Properties predicted by machine learning for materials that may not exist:

[ML-r2SCAN+rVV10] a-Na2O–HfO2 (47.1 mol% Na2O, 52.9 mol% HfO2) (remark: a learned potential made the glass): E = 65 GPa
[ML-r2SCAN+rVV10] a-Ni24Si29H47 (at.%, 3.157 g/cc) (remark: a learned potential made the glass): E = 262 GPa
[ML-DFT-r2SCAN] W57Ni11B32 amorphous alloy (at.%) (remark: a learned potential made the glass; the modulus is about 15% above a fully relaxed glass's): E = 277 GPa
[ML-DFT-r2SCAN] Fe90Ta7Ni3 amorphous alloy (at.%) (remark: a learned potential made the glass; the modulus is about 15% above a fully relaxed glass's): E = 149 GPa
[ML-r2SCAN+rVV10] a-C8H4Si88 (2.430 g/cc) (remark: a learned potential made the glass): E = 127 GPa
[ML-r2SCAN+rVV10] a-Ge27Te35Se33S5 (at.%) (remark: a learned potential made the glass): E = 18 GPa
[ML-r2SCAN+rVV10] a-Hf0.76Al0.19Zr0.05O1.16N0.5 (remark: a learned potential made the glass): E = 163 GPa
[ML-r2SCAN+rVV10] a-ZrO2–Ga2O3–Ta2O5 (82.4 mol% ZrO2, 12.4 mol% Ga2O3, 5.3 mol% Ta2O5) (remark: a learned potential made the glass): E = 131 GPa